Estimates only: a machine-learned model predicted what each named method would give, and no value below is a calculation or measurement. Some random noise has been added.

For the ruthenium interstitial at the junction of C₄₉-TiSi₂ (C49) and Ge(110) (remark: an idealized interface), we find the ML-r²SCAN segregation energy to be about -2.5 eV.
ML-HSE06 puts the binding energy of the complex (neutral defects, > 0 is attractive) for an oxygen self-interstitial neighboring interstitial molybdenum in α-stannous oxide (No. 129) at 0.1 eV.
Estimated trapping energy (energy released when the neutral cluster binds one more neutral interstitial) for the defect in diamond-cubic Ge (Fd-3m) made by adding an extra silver atom between lattice sites to a single As4V defect (ML-HSE06): about 2.9 eV.
For ScP on Si(001) with sulfur on the Si sublattice at the interface (remark: an idealized interface), ML-r²SCAN gives the segregation energy (minimum dopant energy over interface sites minus its energy within the semiconductor) as -1.4 eV.
Result for a single zirconium interstitial located at the Si(001)/Re (hcp) boundary (remark: an idealized interface), ML-r²SCAN level, segregation energy (best interface site versus semiconductor bulk, negative values favour pile-up): -3.5 eV.
Density functional theory with ML-HSE06 puts the pair binding energy for neutral defects (> 0 is attractive) for a Cl_Si-Zn_i pair in diamond cubic Si (Fd-3m) at 2.7 eV.
Property: work of separation (relaxed, with the impurity staying on whichever surface gives the lower energy); system: W(110) deposited over magnesium at 3/4 monolayer coverage on S-terminated Ti₂SC(0001) (remark: this method has passed no lab check, and failed one on pairs that react); ML-r²SCAN+rVV10 value: about 2.89 J/m^2.
Based on ML-r²SCAN, the work of separation after relaxation for the Ni(001)/Y₂SiO₅(001) interface with zirconium at 0.75 monolayer coverage (remark: not checked against measurements) is estimated at 1.7 J/m^2.
The ML-r²SCAN prediction for the dopant segregation energy (best interface site relative to the semiconductor interior, negative if the interface is preferred) of Tl (hcp) on Ge(001) with a single zirconium interstitial at the interface (remark: an idealized interface) is about -1.6 eV.
System: the V₃Si/Ge(001) heterointerface hosting an interstitial aluminum atom (remark: an idealized interface); functional: ML-r²SCAN; bulk-to-interface segregation energy: -3.0 eV.
The ML-HSE06 result for the interstitial trapping energy (energy before capture minus energy after, neutral charge states throughout) of the dopant-decorated vacancy Zn3V in silicon-I after capturing the Cl_i defect is about 5.3 eV.
